Estimates, from a fitted model

Columns: ML-estimated bandgap [electron-volts]; ML-estimated thermal conductivity [W/(m K)]; ML-estimated bulk modulus [GPa]; ML-estimated melting point [kelvin]
Ba0.95Eu0.05N2 | 1.08 1.97 53 1243
Li2RuO2.91S0.09 | 0.31 4.06 107 1267
Cs2SBr4I2 | 1.92 0.456 12.2 694
Hg3O2IBr0.96Cl0.04 | 2.20 0.58 41.0 782
Cu1.88Ni0.12SnO | 1.20 17.0 83 1023
Li2SnWO6 | 3.79 3.80 118 1510
Na6W3S4O20 | 4.41 1.54 35.1 857
AuCu3Se4 | 0.57 1.41 49.3 935
Lu0.7Er0.3VO4 | 3.65 6.3 141 1987
GaAs0.48P0.52 | 2.00 21.7 80 1475
Cs2KGaBr6 | 3.79 0.428 13.1 791
As4Cl3NbO4 | 2.34 1.70 19.0 678
CrFe3I3Br6 | 2.55 0.86 15.4 730
Cu2FeSn0.7Ge0.3Se4 | 1.15 1.97 60 959
NaNi0.3Sn1.7O4 | 3.10 3.37 126 1684
CsAsS3 | 2.49 0.99 11.4 691
GaInZnTe4 | 1.55 2.05 32.9 1099
Tl2ZnGe0.94Sn0.06Se4 | 1.48 0.51 27.5 962
Cs0.9Rb0.1ScSe2O6 (Pnma, No. 62) | 5.18 1.44 32.0 1166
As0.05Si0.95 | 1.04 32.1 88 1446
Hf9Cd3N14 | 1.97 5.6 203 2296
IrGe0.9Se1.1 (Pa-3, No. 205) | 1.03 10.5 164 1619
MgNb1.98V0.02S4 | 1.06 4.87 98 1771
As0.33P0.67 | 0.21 14.8 29.9 939